Estimates, from a fitted model

compound | ML-estimated volume per atom [Å³ per atom]
TlCuS4, 22.1
Fe3C3S2 (Cmcm), 11.27
TiSb2O7, 11.96
AlH3NiO10SrV2, 10.66
YBiAu, 25.2
RbGdS0.04Te3.96, 35.3
BaAg4As2, 21.8
Cs2Mo6S6, 23.4